# Machine-learning estimates for materials that may not exist

| crystal | space group | case | method | remark | result |
|---|---|---|---|---|---|
| YSe2S | Cmcm | - | ML-DFT (r2SCAN) | - | estimated bandgap energy 0.00 eV |
| Sc4Zn3Ga9As3S18 | P-1 | - | ML-r2SCAN+rVV10 | without LO-TO splitting | ω_max(Γ) 412 1/cm |
| Li6Ti2O7(122) | P-1 | - | ML-DFT (r2SCAN) | - | surface energy per unit area 0.80 J m-2 |
| Ni35PtO36 | Amm2 | - | ML-DFT (r2SCAN) | - | estimated bandgap energy 0.93 eV |
| Sb2GeSe5 | R-3 | - | ML-HSE06+D3 | - | ΔE_f -0.20 eV per atom |
| Mn6Zn2CN | P4/mmm | - | ML-DFT (r2SCAN) | - | estimated bandgap energy 0.00 eV |
| Ti4SbN3 | R-3m | (01-18) surface | ML-DFT (r2SCAN) | - | O adsorption energy (r2SCAN) -1.70 eV |
| KAgSeO4 | P31c | - | ML-DFT (r2SCAN) | - | bulk modulus K 35.2 GPa |
| C4H10Cl2NOP | P2_1/c | - | ML-r2SCAN+rVV10 | - | modulus of rigidity (G) 5.1 GPa |
| GdCoAl2 | Cmcm | - | ML-DFT (r2SCAN) | - | bulk modulus K 89 GPa |
| C21H47W32 glass (mass density 2.255 g cm⁻³) | - | - | ML-r2SCAN+rVV10 | a learned potential made the glass | modulus of elasticity in tension 218 GPa |
| Mn6FeO8 | Fm-3m | - | ML-hybrid DFT (HSE06) | - | estimated bandgap energy 2.54 eV |